Estimated by a model fitted to DFT

rhombohedral PdCoO2(0001)/CsCl-type LiTl(110) was studied in ML-r2SCAN+rVV10, where its work of separation equals 3.51 J/m². Within ML-r2SCAN+rVV10, cubic LaMg(110)/cubic TiIr3(110) is found to have a work of separation of 4.42 J/m². Within ML-r2SCAN+rVV10, TaN(11-20) (P-62m)/cubic Ca(110) is found to have a work of separation of 2.06 J/m². cubic GeTe(111)/cubic Ge(110) was studied in ML-r2SCAN+rVV10, where its work of separation equals 0.84 J/m². cubic GaN(110)/trigonal MgCl2(0001) was studied in ML-r2SCAN+rVV10, where its work of separation equals 0.27 J/m². 4H SiC(10-10) on P42/mnm MnF2(101) was studied in ML-r2SCAN+rVV10, where its work of separation equals 1.98 J/m². Within ML-r2SCAN+rVV10, hexagonal Cr2AlC(0001)/orthorhombic InI(001) (remark: this method failed a lab check: work of separation) is found to have a work of separation of 1.62 J/m². hexagonal Hf5Si3(0001)/MoSi2-type TaNi2(110) was studied in ML-r2SCAN+rVV10, where its work of separation equals 4.47 J/m².